Approximate values from a learned model for materials that may not exist:

[ML-r2SCAN+rVV10] LaPt₃Sn in Cmcm: incompressibility = 144 GPa
[ML-r2SCAN+rVV10] TiIr₂ in I4/mcm: incompressibility = 296 GPa
[ML-r2SCAN+U] Mg4NbO5 in I4/mmm: incompressibility = 175 GPa
[ML-DFT-r2SCAN] SrLa₂Cu₆ in P6/mmm: incompressibility = 64 GPa
[ML-DFT-r2SCAN] Mn₃AlIn₃Pd in P6/mmm: incompressibility = 79 GPa
[ML-r2SCAN+U] Cu₂NiO₃ in P2₁/m: incompressibility = 148 GPa
[ML-r2SCAN+rVV10] C₈H₁₈F₆O₆P₂S₂ in R3̄m: incompressibility = 13.7 GPa
[ML-r2SCAN+rVV10] BeZnAg14Bi2 in P-1: incompressibility = 92 GPa
[ML-DFT-r2SCAN] Hf₅NbC₆ in P3̄m1: incompressibility = 259 GPa
[ML-DFT-r2SCAN] Hf4AlC2N in P63/mmc: incompressibility = 189 GPa
[ML-DFT-r2SCAN] Y4HfN4 in R-3m: incompressibility = 137 GPa
[ML-r2SCAN+rVV10] HgAlPSe in Pca21: incompressibility = 68 GPa